Estimates, from a fitted model

Table. ML-estimated fundamental band gap [eV].
B10Ba6S21: 3.50
V3.95GaP0.05S8: 0.28
CuGdS: 1.03
Zn0.99Ga0.01P0.02Se0.98: 2.61
Mo2Te5: 0.37
B4Br4H20Li2Sr: 6.20
Ge0.02TePb0.98: 0.30
KEuS1.8Mo0.2O8 [Pnn2]: 2.60
Br6Cd3Se2Zr: 2.51
Li2Na2O5S: 6.75
ZnSnAs1.96Te0.04: 0.68
NaEuO2: 3.54
La2O6RuZn: 0.88
CsSn0.06Pb0.94I3: 1.69
CuNO2Ta [Pnma]: 1.63
CuH4I2O2: 2.35
Mn0.1Fe1.9SiSe4: 0.88
H7LaMg2Pt: 1.41
BeCu2GeSe4 [I-4]: 1.65
BaPr2SbNO5: 2.41
O12S3TeY2: 4.64
Cu1.92Br0.0594N0.0306O0.99 [Pn-3m]: 2.40
Si0.1Ge0.9O2: 5.14
SrGeS3: 3.04